Q: What does ML-r²SCAN+rVV10 give for B2 O6 Pb3 (R-3, rhombohedral)?
A: The enthalpy of formation is -1.9 eV/atom.

Task: estimate the ML-r2SCAN meta-GGA result for O8 Sc2 Ti1 W1 (C2/m, monoclinic).
Answer: enthalpy of formation -3.2 eV/atom

Task: estimate the ML-r²SCANh result for S5 Si1 Tm5 (C2/m, monoclinic).
Answer: enthalpy of formation -2.2 eV/atom

Task: estimate the ML-r2SCAN meta-GGA result for Ga2 Sc2 Zr1 (P4/mbm, tetragonal).
Answer: enthalpy of formation -0.6 eV/atom

Q: What does ML-r²SCAN+rVV10 give for C14H10N4 (P-1, triclinic)?
A: The enthalpy of formation is 0.1 eV/atom.

Task: estimate the ML-r2SCAN meta-GGA result for Er2GaCoSi4Ni3 (P4/mbm).
Answer: enthalpy of formation -0.8 eV/atom

Task: estimate the ML-r2SCAN meta-GGA result for MgBe2In3Ag3Te9 (C2221).
Answer: enthalpy of formation -0.4 eV/atom

Q: What does ML-r²SCAN+rVV10 give for Rb2LiTaSe4 (Fddd)?
A: The enthalpy of formation is -1.3 eV/atom.

Q: What does ML-r²SCAN+rVV10 give for Ca2 Cd1 Sb2 (Pnma, orthorhombic)?
A: The enthalpy of formation is -0.9 eV/atom.

Task: estimate the ML-HSE06 hybrid DFT result for InSn2(PO4)3 (R-3c).
Answer: enthalpy of formation -2.0 eV/atom

Task: estimate the ML-r2SCAN meta-GGA result for Au7 Bi1 Ni7 Pt1 (P4/mmm, tetragonal).
Answer: enthalpy of formation 0.1 eV/atom

Q: What does ML-r2SCAN meta-GGA give for Ca4AuSb3 (Fdd2)?
A: The enthalpy of formation is -1.1 eV/atom.

Q: What does ML-r2SCAN meta-GGA give for Cu3 Zn10 (I-42m, tetragonal)?
A: The enthalpy of formation is -0.1 eV/atom.

Task: estimate the ML-r²SCAN+D4 result for Al3 Bi1 Ge1 Li1 Sb1 (R3m, rhombohedral).
Answer: enthalpy of formation -0.2 eV/atom

Task: estimate the ML-r2SCAN meta-GGA result for Au6 Ni23 Se4 (C222, orthorhombic).
Answer: enthalpy of formation 0.0 eV/atom

Q: What does ML-r2SCAN meta-GGA give for Ga3 O6 Y1 (P42/nmc, tetragonal)?
A: The enthalpy of formation is -2.5 eV/atom.

Q: What does ML-r2SCAN meta-GGA give for Co3 La2 P4 Ru1 (P-4m2, tetragonal)?
A: The enthalpy of formation is -1.0 eV/atom.

Task: estimate the ML-r2SCAN meta-GGA result for Al1 Mn1 Nb1 Ru1 (P4/mmm, tetragonal).
Answer: enthalpy of formation -0.4 eV/atom

Task: estimate the ML-r2SCAN meta-GGA result for Al1 Ca2 Ge2 (C2/m, monoclinic).
Answer: enthalpy of formation -0.6 eV/atom

Task: estimate the ML-DFT (PBEsol) result for BaNbIn (R-3m).
Answer: enthalpy of formation 0.0 eV/atom

Task: estimate the ML-HSEsol result for Cu2B2Te3S (Pmn21).
Answer: enthalpy of formation -0.1 eV/atom

Task: estimate the ML-r2SCAN meta-GGA result for Ba1 Hf1 Nb1 O6 Rb1 (Cmcm, orthorhombic).
Answer: enthalpy of formation -3.2 eV/atom

Task: estimate the ML-r2SCAN meta-GGA result for Au1 In10 Mg3 Pd9 (P-1, triclinic).
Answer: enthalpy of formation -0.5 eV/atom

Q: What does ML-r2SCAN meta-GGA give for Ge1 La1 Li1 (F-43m, cubic)?
A: The enthalpy of formation is -0.7 eV/atom.